Estimates for ideal, clean interfaces

According to ML-estimated r²SCAN+rVV10, a BaI2 (100)/ferroelectric orthorhombic ZrO2 (110) stack has a work of separation of 0.5 J/m^2. According to ML-estimated r²SCAN+rVV10, a Sc5Si3 (10-10)/Ag (110) stack has a work of separation of 2.5 J/m^2. At the ML-estimated r²SCAN+rVV10 level, a PbF2 (110)/BeTe (110) stack shows a work of separation of 1.2 J/m^2. According to ML-estimated r²SCAN+rVV10, P6/mmm TaB2(10-11) on C2/m Ga4GeO8(001) (remark: this method failed a lab check: work of separation) has a work of separation of 1.6 J/m^2. At the ML-estimated r²SCAN+rVV10 level, an AlP (111)A/InSe (0001) [P-6m2] stack shows a work of separation of 0.5 J/m^2. According to ML-estimated r²SCAN+rVV10, P6/mmm YSi2(10-10) on Pnma IrSi(101) has a work of separation of 2.6 J/m^2. According to ML-estimated r²SCAN+rVV10, a KSnAs (10-10)/PtGeSe (010) stack has a work of separation of 0.8 J/m^2. According to ML-estimated r²SCAN+rVV10, Pnma PbBr2(001) on Cmcm BaZnOS(011) has a work of separation of 0.5 J/m^2. At the ML-estimated r²SCAN+rVV10 level, the interface between Ni (111) and VSi2 (11−21) (remark: this method has passed no lab check, and failed one on pairs that react) shows a work of separation of 4.8 J/m^2. At the ML-estimated r²SCAN+rVV10 level, a HfMo2 (110)/AlSb (110) stack (remark: this method failed a lab check: work of separation) shows a work of separation of 2.8 J/m^2. At the ML-estimated r²SCAN+rVV10 level, a Th (110)/SrCaGe (100) stack (remark: this method failed a lab check: work of separation) shows a work of separation of 1.2 J/m^2. At the ML-estimated r²SCAN+rVV10 level, P63/mmc NiAs(10-10) on Pnna GeAsSe(001) (remark: this method failed a lab check: work of separation) shows a work of separation of 0.3 J/m^2. According to ML-estimated r²SCAN+rVV10, a Rh (111)/Pt5Se4 (001) stack has a work of separation of 2.3 J/m^2. At the ML-estimated r²SCAN+rVV10 level, a LaZn5 (10-10)/Mo2N (100) stack shows a work of separation of 2.6 J/m^2. At the ML-estimated r²SCAN+rVV10 level, the interface between Be (0001) and Ta-terminated TaB2 (0001) (remark: this method has passed no lab check, and failed one on pairs that react) shows a work of separation of 4.5 J/m^2. According to ML-estimated r²SCAN+rVV10, an ErMg (100)/SrTiO3 (100) stack (remark: this method failed a lab check: work of separation) has a work of separation of 3.7 J/m^2. According to ML-estimated r²SCAN+rVV10, a CuInSe2 (110)/Ba2BiSbO6 (11-20) stack has a work of separation of 0.6 J/m^2. According to ML-estimated r²SCAN+rVV10, a Tc (10-11)/HfSiO4 (110) stack (remark: this method failed a lab check: work of separation) has a work of separation of 1.6 J/m^2. At the ML-estimated r²SCAN+rVV10 level, a β-W (100)/SrNbO3 (101) stack shows a work of separation of 3.2 J/m^2. At the ML-estimated r²SCAN+rVV10 level, a VRh3 (100)/AlGaN2 (100) [wurtzite (11-20)] stack (remark: this method failed a lab check: work of separation) shows a work of separation of 4 J/m^2. At the ML-estimated r²SCAN+rVV10 level, a CuAu (110)/CuInO2 (01-12) stack (remark: this method failed a lab check: work of separation) shows a work of separation of 1.4 J/m^2. At the ML-estimated r²SCAN+rVV10 level, an YIr2 (110)/Ti2AlN (0001) stack shows a work of separation of 5.1 J/m^2. According to ML-estimated r²SCAN+rVV10, I4/mcm Nb5Si3(110) on F-43m BeS(110) (remark: this method failed a lab check: work of separation) has a work of separation of 1.7 J/m^2. At the ML-estimated r²SCAN+rVV10 level, a Nb4O5 (100)/Ho2O2Se (0001) stack (remark: this method failed a lab check: work of separation) shows a work of separation of 2.3 J/m^2.